tetragonal PrSF(001)/tetragonal TiAl3(001) by ML-r2SCAN+rVV10 (remark: this method failed a lab check) → work of separation (WoS) 1.76 J/m2
NaCl-type PaAs(100)/tetragonal HfSiS(001) by ML-r2SCAN+rVV10 (remark: this method failed a lab check) → work of separation (WoS) 1.08 J/m2
bixbyite Dy2O3(110)/B1 LiF(100) by ML-r2SCAN+rVV10 (remark: this method failed a lab check) → work of separation (WoS) 0.80 J/m2
rhombohedral Bi2Se3(0001)/monoclinic Y2SiO5(10-1) by ML-r2SCAN+rVV10 (remark: this method failed a lab check) → work of separation (WoS) 0.36 J/m2
face-centered cubic Al(111)/monoclinic As2Se3(010) by ML-r2SCAN+rVV10 (remark: this method failed a lab check) → work of separation (WoS) 0.60 J/m2
orthorhombic Nb5B6(010)/cubic ZnAl2O4(110) by ML-r2SCAN+rVV10 (remark: this method failed a lab check) → work of separation (WoS) 2.50 J/m2
orthorhombic TiGe2(111)/wolframite-type InNbO4(110) by ML-r2SCAN+rVV10 (remark: this method failed a lab check) → work of separation (WoS) 1.01 J/m2
tetragonal Cu2ZnGeSe4(001)/tetragonal SnO2(110) by ML-r2SCAN+rVV10 (remark: this method failed a lab check) → work of separation (WoS) 0.66 J/m2
tetragonal CaMoO4(001)/cubic InP(111)B, coincidence cell 4 by ML-r2SCAN+rVV10 (remark: this method failed a lab check) → work of separation (WoS) 0.64 J/m2
orthorhombic FeB(210)/cubic KCl(100) by ML-r2SCAN+rVV10 (remark: this method failed a lab check) → work of separation (WoS) 0.41 J/m2
R-3m RbSmSe2(10-14) on P4132 Mo3Al2C(100) by ML-r2SCAN+rVV10 (remark: this method failed a lab check) → work of separation (WoS) 1.47 J/m2
CsCl-type YAg(100)/cubic BaS(100) by ML-r2SCAN+rVV10 (remark: this method failed a lab check) → work of separation (WoS) 0.94 J/m2
Cu3Au-type NbIr3(110)/tetragonal BaNb4O6(001) by ML-r2SCAN+rVV10 (remark: this method failed a lab check) → work of separation (WoS) 2.53 J/m2
Pm-3m VRh3(111) on P63/m Si3N4(10-10), fit 2 by ML-r2SCAN+rVV10 (remark: this method failed a lab check) → work of separation (WoS) 3.20 J/m2
cubic MgS(100)/cubic MgSe2(100) by ML-r2SCAN+rVV10 (remark: this method failed a lab check) → work of separation (WoS) 0.36 J/m2
Fm-3m TiN(100) on R3m GeTe(11-20) by ML-r2SCAN+rVV10 (remark: this method failed a lab check) → work of separation (WoS) 0.80 J/m2
orthorhombic Zr3AlN(001)/cubic RuAl(110), coincidence cell 3 by ML-r2SCAN+rVV10 (remark: this method failed a lab check) → work of separation (WoS) 4.03 J/m2
orthorhombic PtO2(010)/cubic Si(110), coincidence cell 4 by ML-r2SCAN+rVV10 (remark: this method failed a lab check) → work of separation (WoS) 4.73 J/m2
Pnma LaYO3(100) on P63/mmc AlTi4N3(0001) by ML-r2SCAN+rVV10 (remark: this method failed a lab check) → work of separation (WoS) 2.65 J/m2
hexagonal PtSn(10-10)/cubic BaSnO3(100) by ML-r2SCAN+rVV10 (remark: this method failed a lab check) → work of separation (WoS) 1.34 J/m2
orthorhombic SrBi2Ta2O9(110)/cubic Xe(110) by ML-r2SCAN+rVV10 (remark: this method failed a lab check) → work of separation (WoS) 0.19 J/m2
orthorhombic Ti3B4(001)/orthorhombic CsCuO(110) by ML-r2SCAN+rVV10 (remark: this method failed a lab check) → work of separation (WoS) 0.61 J/m2
face-centered cubic Pt(100)/orthorhombic La3TaO7(110) by ML-r2SCAN+rVV10 (remark: this method failed a lab check) → work of separation (WoS) 1.40 J/m2
R-3m Ba3Nb2O8(01-12) on P2/c ZnWO4(110) by ML-r2SCAN+rVV10 (remark: this method failed a lab check) → work of separation (WoS) 1.15 J/m2
P42/mnm CrO2(110) on 4H SiC(10-10) by ML-r2SCAN+rVV10 (remark: this method failed a lab check) → work of separation (WoS) 2.88 J/m2
cubic CaO(100)/tetragonal Nb4O5(100) by ML-r2SCAN+rVV10 (remark: this method failed a lab check) → work of separation (WoS) 1.60 J/m2
columbite-type CaNb2O6(100)/hexagonal WS2(0001) by ML-r2SCAN+rVV10 (remark: this method failed a lab check) → work of separation (WoS) 0.38 J/m2
Fm-3m RaF2(111) on P-421m BaS3(101) by ML-r2SCAN+rVV10 (remark: this method failed a lab check) → work of separation (WoS) 0.45 J/m2
hexagonal C(0001)/cubic BAs(110) by ML-r2SCAN+rVV10 (remark: this method failed a lab check) → work of separation (WoS) 0.27 J/m2
tetragonal AgInSe2(110)/cubic InSb(110) by ML-r2SCAN+rVV10 (remark: this method failed a lab check) → work of separation (WoS) 0.77 J/m2
rhombohedral GeSb2Te4(0001)/cubic Si(100) by ML-r2SCAN+rVV10 (remark: this method failed a lab check) → work of separation (WoS) 0.91 J/m2
monoclinic ScAl3N4(010) [wurtzite (11-20)]/cubic MgAl2O4(100), coincidence cell 2 by ML-r2SCAN+rVV10 (remark: this method failed a lab check) → work of separation (WoS) 3.02 J/m2